ordered YIn0.75Ga0.25 (Pmm2) by ML-DFT (r2SCAN) => ε2^inter(1.5 eV) 16.8
Ti4HfTa (P6/mmm) by ML-DFT (r2SCAN) => ε2^inter(1.5 eV) 31.2
Ni4Zn4PrCe3 (Pnma) by ML-DFT (r2SCAN) => ε2^inter(1.5 eV) 27.4
Cr2VCN (Cmcm) by ML-DFT (r2SCAN) => ε2^inter(1.5 eV) 33.6
Se8Sn (Immm) by ML-DFT (r2SCAN) => ε2^inter(1.5 eV) 19.2
Ca4Si3NiP8Rh4 (I4/mmm) by ML-DFT (r2SCAN) => ε2^inter(1.5 eV) 15.5
Zn6PtIrGa2 (Fm-3m) by ML-DFT (r2SCAN) => ε2^inter(1.5 eV) 15.2
NiZrGe2 (P4/mmm) by ML-DFT (r2SCAN) => ε2^inter(1.5 eV) 27.0
Pd4Nb5 (P6_3/mcm) by ML-DFT (r2SCAN) => ε2^inter(1.5 eV) 39.2
Ni9Zn6Al10Ca5 (P6/mmm) by ML-DFT (r2SCAN) => ε2^inter(1.5 eV) 20.0
Ni4Cr2K3Se6 (P4/mmm) by ML-DFT (r2SCAN) => ε2^inter(1.5 eV) 5.57
MoNi9NbBe2 (R3m) by ML-DFT (r2SCAN) => ε2^inter(1.5 eV) 46.7
ordered AgGa0.75Al0.25 (R3) by ML-DFT (r2SCAN) => ε2^inter(1.5 eV) 42.8
SnMg2LaN (Imm2) by ML-DFT (r2SCAN) => ε2^inter(1.5 eV) 12.6
Co4Au2Ag5 (C2/m) by ML-DFT (r2SCAN) => ε2^inter(1.5 eV) 23.2
In18Zn4La3Ba3 (C2) by ML-DFT (r2SCAN) => ε2^inter(1.5 eV) 36.3
Al4Zr3Zn (Imm2) by ML-DFT (r2SCAN) => ε2^inter(1.5 eV) 20.8
PtV6Ge (Pm-3) by ML-DFT (r2SCAN) => ε2^inter(1.5 eV) 50.8
Sr3PdAu2 (P4/mmm) by ML-DFT (r2SCAN) => ε2^inter(1.5 eV) 10.8
Mn11PdMg (C2/m) by ML-DFT (r2SCAN) => ε2^inter(1.5 eV) 26.4
In2Au4CuLa (P4mm) by ML-DFT (r2SCAN) => ε2^inter(1.5 eV) 23.9
Sn6YLa5 (P4/mcc) by ML-DFT (r2SCAN) => ε2^inter(1.5 eV) 21.6
PtLuGe (Pnma) by ML-DFT (r2SCAN) => ε2^inter(1.5 eV) 16.4
Re2Si17Ag3Mo3Ru6W6 (P-4m2) by ML-DFT (r2SCAN) => ε2^inter(1.5 eV) 19.0
Cu3TiSi3 (Amm2) by ML-DFT (r2SCAN) => ε2^inter(1.5 eV) 30.3
Ru5Al12Mg18Y5 (P-6m2) by ML-DFT (r2SCAN) => ε2^inter(1.5 eV) 27.3
Zn14Al5Nb7Ti21Ta4 (P4/mmm) by ML-DFT (r2SCAN) => ε2^inter(1.5 eV) 32.1
CuPt6La2B (R-3m) by ML-DFT (r2SCAN) => ε2^inter(1.5 eV) 26.7
Al21Ti2Hf (P4mm) by ML-DFT (r2SCAN) => ε2^inter(1.5 eV) 53.1
Ho8Ag3Er3 (Immm) by ML-DFT (r2SCAN) => ε2^inter(1.5 eV) 23.3
InAlZr8SiAsC4 (P4/mmm) by ML-DFT (r2SCAN) => ε2^inter(1.5 eV) 21.5
Au6Cu4Al16NbCa2 (Fmmm) by ML-DFT (r2SCAN) => ε2^inter(1.5 eV) 24.1